## MoMg$_{2}$ (#146)
ML-r2SCAN+rVV10 results
bulk modulus: 79 GPa

## C10H17NO (P-1)
ML-r2SCAN+rVV10 results
mean electron effective mass: 5 electron masses

## Gd$_{10}$Zr$_{4}$O$_{23}$ (#10)
ML-r2SCAN0 results
formation energy: -3.8 eV per atom

## magnesium selenide/germanium interface on GaSb(001)
ML-HSE06 + SOC results
remark: this method failed a lab check
electron barrier from the first layer into the second: -1.0 eV

## CdGa$_{2}$SnP$_{4}$ (#82), Ga interstitial migration, ion charge: 2, path: the easiest
ML-r2SCAN+rVV10 on a learned potential's paths results
migration barrier: 0.9 eV

## IrPt2Cd4 (P42/mnm)
ML-r²SCAN results
bulk modulus: 131 GPa

## Ti$_{2}$Pd$_{3}$ (#139)
ML-r²SCAN results
bulk modulus: 171 GPa

## Pca21 HfO2(210) on R3m KBrO3(11-20)
ML-r2SCAN+rVV10 with HSE06 band edges results
valence offset (film less substrate): 0.4 eV

## Na$_{2}$TaO$_{3}$ (#12)
ML-r²SCAN results
hole mass: 3.2 m_e

## amorphous SiO2/HfO2 with an oxide layer of 75% Sn and 25% Tl
ML-r²SCAN results
remark: a learned potential made the glass; this method failed a lab check; the HfO2 is largely crystalline
threshold shift: -0.33 V

## Mg$_{4}$Nb$_{2}$O$_{9}$(0001) [P$\bar{3}$c1]/Cu$_{2}$CdSnTe$_{4}$(001) [I$\bar{4}$2m] stack
ML-r2SCAN+rVV10 with HSE06 band edges results
valence offset (film less substrate): -2.4 eV

## CdSe(10$\bar{1}$0) slab (#154)
ML-r2SCAN+rVV10 results
ionization potential: 5.9 eV